Estimates from a network trained on simulations for real and hypothetical materials (not simulated directly).

CuGaO2 (space group R-3m), Sb on Cu's site, in the growth that favours it most
functional: ML-r2SCAN with HSE06 band edges
remark: further charges may be stable
ΔE_f(q = +1) with the Fermi energy at the VBM: 2.61 eV